Estimates for ideal, clean interfaces

orthorhombic Pd2B(010)/orthorhombic AuSn4(110) interface by surrogate r2SCAN+rVV10 → work of separation 2.1 J/m²
orthorhombic ZnCl2(100)/cubic ZrO2(111) interface by surrogate r2SCAN+rVV10 → work of separation 0.9 J/m²
Cmcm YGe(010) on P4/mmm PdHg(101) by surrogate r2SCAN+rVV10 → work of separation 2.1 J/m²
post-perovskite CaPtO3(110)/tetragonal RuIn3(101) interface by surrogate r2SCAN+rVV10 → work of separation 2.9 J/m²
tetragonal MoO2(001)/hexagonal TiSe(10-10) interface by surrogate r2SCAN+rVV10 → work of separation 1.7 J/m²
α-Co2Si(100)/orthorhombic TaVO5(100) interface by surrogate r2SCAN+rVV10 (remark: this method failed a lab check: work of separation) → work of separation 1.3 J/m²
body-centered cubic W(110)/cubic LuRh2(111) interface by surrogate r2SCAN+rVV10 → work of separation 5.3 J/m²
tetragonal TiSb2(101)/orthorhombic PtSi(011) interface by surrogate r2SCAN+rVV10 → work of separation 1.7 J/m²
orthorhombic ScSi(001)/orthorhombic CaH2(100) interface by surrogate r2SCAN+rVV10 (remark: this method failed a lab check: work of separation) → work of separation 1.2 J/m²
hexagonal Pt2Ge(10-11)/α-Ga(100) interface by surrogate r2SCAN+rVV10 → work of separation 2.7 J/m²
orthorhombic Ti6Ge5(110)/α-Ge3N4(10-10) interface by surrogate r2SCAN+rVV10 (remark: this method failed a lab check: work of separation) → work of separation 3.2 J/m²
C2/m Ni3Sn4(001) on P63/mmc Re(0001) by surrogate r2SCAN+rVV10 → work of separation 3.3 J/m²
P63/mmc Co(10-10) on Cmc21 K2Se3(010) by surrogate r2SCAN+rVV10 (remark: this method failed a lab check: work of separation) → work of separation 2 J/m²
tetragonal Pt2Si(112)/β-ZrMo2O8(001) interface by surrogate r2SCAN+rVV10 (remark: this method failed a lab check: work of separation) → work of separation 0.8 J/m²
P6222 TaGe2(10-11) on P4/mbm YB4(100) by surrogate r2SCAN+rVV10 → work of separation 2.3 J/m²
cubic MgAu(110)/cubic LaTe(100) interface by surrogate r2SCAN+rVV10 → work of separation 1.3 J/m²